Machine-learning estimates, not calculations

crystal, space group, system, functional, remark, result
monoclinic hafnia, "P2₁/c, #14", F interstitial neighboring a La substitutional on Hf (Fᵢ–La_Hf), estimated HSE06, shallow levels aren't counted, transition level above valence band (+1/0) 0.41 eV
β-silicon nitride, "P6₃/m, #176", Si self-interstitial neighboring a Lu substitutional on Si (Siᵢ–Lu_Si), ML-HSE06, shallow levels aren't counted, transition level above valence band (+3/+2) 0.11 eV
diamond cubic Si, Fd-3m, K on Si's site next to Pt on Si's site, estimated HSE06, shallow levels aren't counted, transition level above valence band (+1/0) 0.38 eV
alpha-aluminum oxide, -, Si substitutional on Al neighboring a Mn substitutional on Al (SiAl–MnAl), estimated HSE06, shallow levels aren't counted, transition level above valence band (+3/+2) 0.34 eV